Estimated by a model fitted to DFT

zinc blende ZnS, Pt interstitial migration, +1 charge state
functional: surrogate HSE06 hybrid DFT
migration barrier: 0.46 eV

zinc blende InP, In-vacancy-assisted migration of In-site Cd, -4 charge state
functional: ML-estimated r2SCAN meta-GGA
migration barrier: 1.66 eV